Surrogate-model predictions

Within estimated HSE06, the Ba_Ce substitutional defect with Na occupying one Ce site as its nearest neighbour in ceria (CeO2) (remark: shallow levels aren't counted) is found to have a transition level above valence band (-2/-3) of 1.36 eV. A vacancy of Ga next to interstitial Be in wurtzite GaN was studied in ML-predicted HSE06 (remark: shallow levels aren't counted), where its transition level for +2/+1 relative to the VBM equals 0.02 eV. The 1NN complex of interstitial C with Se substituting for As in zinc-blende GaAs was studied in ML-HSE06 (remark: shallow levels aren't counted), where its thermodynamic 0/-1 level above the valence band equals 1.23 eV. Within ML-HSE06, Ti on Al's site next to interstitial Na in theta-Al2O3 in C2/m (remark: shallow levels aren't counted) is found to have a transition level above valence band (+2/+1) of 3.05 eV. Within surrogate HSE06, the nearest-neighbour configuration of an extra O atom between lattice sites and one Sn atom in place of a host Si atom in 4H-SiC (remark: shallow levels aren't counted) is found to have a thermodynamic charge transition level (+1/0) from the valence band of 0.39 eV. C at a N site paired with a Re_Si substitution in beta-Si3N4 was studied in ML-HSE06 (remark: shallow levels aren't counted), where its +1/0 level, VBM-referenced equals 1.86 eV. Mg on Zr's site next to Nb on Zr's site in monoclinic ZrO2 was studied in ML-estimated HSE06 (remark: shallow levels aren't counted), where its location of ε(+1/-1) above the valence band edge equals 1.17 eV. Within estimated HSE06, the In-on-Zr substitution as a nearest neighbour of Ga substituting for Zr in HfZrO4 in Pc (an ordered alloy) (remark: shallow levels aren't counted) is found to have a thermodynamic +1/0 level above the valence band of 0.59 eV. The Ga_Si-Re_Si complex in diamond cubic Si in Fd-3m was studied in ML-predicted HSE06 (remark: shallow levels aren't counted), where its +2/+1 level relative to the VBM equals 0.63 eV. Within ML-predicted HSE06, a S_O substitution next to W on the Hf site in ferroelectric orthorhombic HfO2 (remark: shallow levels aren't counted) is found to have a thermodynamic -1/-2 level above the valence band of 4.97 eV. Within estimated HSE06, F on P's site next to interstitial Cu in zinc-blende InP in F-43m (remark: shallow levels aren't counted) is found to have a transition level above valence band (+1/0) of 1.32 eV. Within ML-predicted HSE06, interstitial La next to interstitial Mn in hexagonal La2O3 in P-3m1 (remark: shallow levels aren't counted) is found to have a ε(+6/+5) above the valence band maximum of 1.68 eV.